Surrogate-model predictions

N-terminated tungsten carbide-type TaN(10−12)–Ca(001) interface by ML-r2SCAN+rVV10 (remark: this method has passed no lab check, and failed one on pairs that react) -> work of separation 2.8 J/m²